Estimated by a model fitted to DFT

When B on Hf's site next to Ca on Hf's site in monoclinic HfO2 [P21/c] is calculated with ML-predicted HSE06 (remark: shallow levels aren't counted), the (3-/1-) defect level above the top of the valence band is 1.92 eV.
We ran ML-predicted HSE06 on a complex of a Mg atom occupying a Si lattice site and the N interstitial in 4H-SiC (remark: shallow levels aren't counted) and found that its (1-/0) defect level above the top of the valence band is 1.27 eV.